Approximate values from a learned model for real and hypothetical materials (not calculations):

At the ML-DFT (r2SCAN) level, Fr2CaGaH6 (R-3m) shows an ε∞ of 3.57.
According to ML-DFT (r2SCAN), Cu3InO3 (Pnna) has an electronic contribution to the dielectric constant from r2SCAN of 6.72.
According to ML-DFT (r2SCAN), Rb3Tl3As2S8 (Pbam) has an electronic contribution to the dielectric constant from r2SCAN of 5.12.
According to ML-HSE06, on the structure from r²SCAN, Sr3CuO6 (P-1) has an optical dielectric constant ε∞ calculated with HSE06 of 4.30.
According to ML-r²SCAN and HSE06, Ba5V4O13F4 (C2/c) has an ε∞ of 3.07.
According to ML-r²SCAN and r²SCAN+rVV10, Mg6TeSe5 (C2/m) has an ε∞ of 6.17.
According to ML-DFT (r2SCAN), TaTeO5 (P-1) has an electronic contribution to the dielectric constant from r2SCAN of 4.89.
At the ML-hybrid DFT (HSE06) level, CsMnSb (P4/nmm) shows an ε∞ of 7.18.
According to ML-DFT (r2SCAN), LiAgMg3S4 (R3m) has an electronic contribution to the dielectric constant from r2SCAN of 4.44.
According to ML-HSE06, on the structure from r²SCANh, BaMg2AsO6 (Pna2_1) has an optical dielectric constant ε∞ calculated with HSE06 of 3.09.
At the ML-r²SCAN and r²SCAN+rVV10 level, Rb2PoSe4 (C2/m) shows an ε∞ of 7.10.
At the ML-r²SCAN and r²SCAN+rVV10 level, Rb3Ag3Sb2 (Pbcn) shows an ε∞ of 7.21.
At the ML-hybrid DFT (HSE06) level, Lu2Nb2O7 (Cc) shows an ε∞ of 5.68.
According to ML-DFT (r2SCAN), Na3WN3 (Cc) has an ε∞ of 4.30.
According to ML-DFT (r2SCAN), HfPd2Se2S2 (C2/c) has an electronic contribution to the dielectric constant from r2SCAN of 12.3.
At the ML-DFT (r2SCAN) level, RaCdSiS4 (Ama2) shows an electronic contribution to the dielectric constant from r2SCAN of 4.49.
According to ML-hybrid DFT (HSE06), Na7In3Ga2Br20 (P63/mmc) has an ε∞ of 3.17.
According to ML-DFT (r2SCAN), ZnSn2SiO5 (Cmc2_1) has an ε∞ of 4.75.
At the ML-DFT (r2SCAN) level, Si4B4O7C4H2 (Fm-3) shows an electronic contribution to the dielectric constant from r2SCAN of 2.97.
At the ML-r²SCANh level, SrWOS2 (Pna2_1) shows an ε∞ of 7.61.
According to ML-hybrid DFT (HSE06), Al6Tl2Si3Te5 (P-1) has an ε∞ of 9.3.
According to ML-r²SCAN and HSE06, K2Al2As2O7 (P-3m1) has an ε∞ of 2.63.
At the ML-hybrid DFT (HSE06) level, Ca3Ga2As4 (C2/c) shows an ε∞ of 9.4.
According to ML-DFT (r2SCAN), LiIO2F2 (Cmcm) has an ε∞ of 2.85.
According to ML-r²SCAN and r²SCAN+rVV10, BaSrAuP (F-43m) has an ε∞ of 16.1.
According to ML-DFT (r2SCAN), ZrMoS4 (P-6m2) has an electronic contribution to the dielectric constant from r2SCAN of 11.1.
According to ML-hybrid DFT (HSE06), NiBrF (P-3m1) has an ε∞ of 3.45.
At the ML-hybrid DFT (HSE06) level, SrGeTeO6 (P-6c2) shows an ε∞ of 3.13.
At the ML-DFT (r2SCAN) level, SrUO4 (P21/c) shows an electronic contribution to the dielectric constant from r2SCAN of 4.16.
According to ML-DFT (r2SCAN), Cs5Ga3SnSb8 (Cmme) has an ε∞ of 9.0.
According to ML-r²SCAN and HSE06, copper selenate (P2_1/m) has an ε∞ of 3.40.
At the ML-DFT (r2SCAN) level, Ag3TlF6 (R-3) shows an electronic contribution to the dielectric constant from r2SCAN of 3.48.